Estimates, from a fitted model

Columns: ML-estimated hardness [GPa]; ML-estimated thermal conductivity [W/(m K)]
Hf3B4 is 22.9, 51
Yb23Er6 is 0.329, 1.4
CuAs3 (Im-3, #204) is 4.57, 4.4
BaZrGeBr2O10 is 3.63, 1.5
Ag6In4Se9 is 0.87, 0.44
CuLaBaS3 is 2.59, 1.1
Pt0.8Rh0.2 is 0.80, 54
YSb0.99As0.01 is 3.45, 12
Ti0.62Zr0.38B2 is 24.7, 100
RuCo2C is 9.0, 25
TaVGa is 6.6, 10
W3B is 20.7, 30
NiErP is 6.4, 13
FeTi4O3 is 8.7, 6.3
MgCeN2 is 10.3, 9
Mn2NbYSb2 is 4.14, 6.1
Hf5Ge1.92Sn1.08 is 6.5, 7.5
MoCr4C4 is 16.8, 10